Estimates, from a fitted model

compound | ML-estimated electron work function [electron volts]
BaAu6 is 4.33
GeP2S6 is 5.30
BaFeSF is 3.23
potassium iron arsenide KFeAs is 2.15
La2Pd intermetallic is 2.81
La0.16Sr0.84B6 is 2.79
SbSnCl is 4.69
cobalt monochloride is 4.90